- K0.5Ag0.5Nb0.75Sb0.25O3–YScO3 heterointerface, pseudomorphic on KTa0.75Sb0.25O3(001): an ML model of a dielectric-dependent hybrid + SOC (remark: this method failed a lab check) band offset VBM(first layer) − VBM(second layer) 0.15 eV
- Pt3In on Si(111): ML-r²SCAN with HSE06 band edges (remark: this method failed a lab check) n-SBH 0.72 eV
- Ti0.49Y0.38Al0.13O1.75 glass: ML-r2SCAN (remark: a learned potential made the glass) dielectric constant κ (static) 21.7
- hexagonal Hf-Pd-Ag compound Hf5PdAg3 [P63/mcm]: ML-r2SCAN G-modulus 40.4 GPa
- amorphous Ge41Sb15S44: ML-r²SCAN+rVV10 (remark: a learned potential made the glass) mass density ρ_m 4.09 g/cc
- orthorhombic K2PrCl5 (potassium praseodymium chloride) [Pnma], (1 0 0) surface: ML-r²SCAN+rVV10 E_surf 0.30 J m⁻²
- alpha-niobium oxyphosphate: ML-r2SCAN formation enthalpy -2.66 eV per atom
- Ta host with I solute at T = 800 K: ML-r2SCAN free energy of grain boundary segregation -1.21 eV
- NiGe(011)–Ta(110) interface: ML-r²SCAN+rVV10 (remark: this method failed a lab check) work of separation (WoS) 3.63 J m⁻²
- Zr0.55Pb0.45O1.55 glass: ML-r²SCAN+rVV10 (remark: a learned potential made the glass) mass density ρ_m 6.69 g/cc
- orthorhombic CsKRbTlTe2 [Pnma]: ML-r²SCAN and r²SCAN+rVV10 low-frequency dielectric constant 9.7
- orthorhombic Ca2Zn2IrPt2Rh(0 0 1) surface [Cmcm]: ML-r2SCAN E_surf 1.33 J m⁻²
- Sc2O3(110)–Rh(001) interface: ML-r²SCAN+rVV10 with HSE06 band edges n-SBH 2.64 eV
- As0.48Se0.29Ta0.23 glass: ML-r²SCAN+rVV10 (remark: a learned potential made the glass) mass density ρ_m 6.81 g/cc
- Nb [Im-3m], dilute Cr solute: ML-r2SCAN ΔH_sol (elemental solute reference) 0.41 eV
- MgCO3(10−14)–Rh(001) interface: ML-r²SCAN+rVV10 with HSE06 band edges n-SBH 2.97 eV
- Si0.71Al0.12Sc0.11B0.06O1.86 glass: ML-r²SCAN with HSE06's shift (remark: a learned potential made the glass; this method failed a lab check) estimated optical gap E_opt from Tauc extrapolation 6.41 eV
- monoclinic RhSbS4 [C2/m], at T = 300 K: ML-r²SCAN+rVV10 phonon thermal conductivity of the isotopically pure crystal 28.1 W/(m·K)
- Ti0.57Ta0.43O2.21 glass: ML-r²SCAN with HSE06's shift (remark: a learned potential made the glass; this method failed a lab check) estimated optical gap E_opt from Tauc extrapolation 4.19 eV
- film of GaSb(100) (F-43m) on SiGe(110) (F-43m), fit 2: ML-r²SCAN+rVV10 with HSE06 band edges band offset VBM(film) − VBM(substrate) 0.06 eV
- rhombohedral K2Cu3S2I [R-3m]: ML-r²SCAN+rVV10 estimated E_gap 1.90 eV
- Ti6BAs2 [P-62m], (10-11) surface: ML-r2SCAN E_surf 2.20 J m⁻²
- MoNi4 deposited on SiGe(110): ML-r²SCAN with HSE06 band edges (remark: this method failed a lab check) n-SBH 0.71 eV
- tetragonal hafnium germanate [I41/amd]: ML-r2SCAN r2SCAN-BTE orientationally averaged lattice thermal conductivity at room temperature in the isotopically pure limit 13.1 W/(m·K)
- tetragonal Sc2GeS [I41/amd]: ML-r²SCAN+rVV10 B_0 90 GPa
- Se0.61Sb0.27Ga0.08Si0.04 glass: ML-r²SCAN+D3 (remark: a learned potential made the glass) energy of formation -0.29 eV per atom
- PtIn2 deposited on Ge(111): ML-r²SCAN with HSE06 band edges (remark: this method failed a lab check) n-SBH 0.71 eV
- tetragonal Ba2AgSb (barium silver antimonide) [P-4n2]: ML-r²SCAN+rVV10 B_0 30.8 GPa
- CuGaTe2(110) (I-42d) grown on TaRuSb(110) (F-43m): ML-r²SCAN+rVV10 (remark: this method failed a lab check) work of interfacial separation 2.01 J m⁻²
- amorphous As57Ta43 oxynitride with 21% N: ML-HSE06 (remark: a learned potential made the glass) estimated energy gap including band tails 3.35 eV
- hexagonal Ca-In-Zn-Ga compound CaInZnGa3 [P-6m2]: ML-r2SCAN ρ(300 K) 21.4 μΩ-cm
- rhombohedral ZnGaPS [R3m]: ML-HSEsol estimated E_gap 2.75 eV